Surrogate-model predictions

{"formula": "Fm-3m Co2FeAl(110) on Fm-3m PbF2(110)", "xc": "ML-predicted r2SCAN+rVV10", "remark": "this method failed a lab check: work of separation", "interfacial work of separation [J/m^2]": 1.09}
{"formula": "R-3m AgScO2(0001) on P63/mmc SrCuAs(11-20)", "xc": "ML-predicted r2SCAN+rVV10", "interfacial work of separation [J/m^2]": 2.16}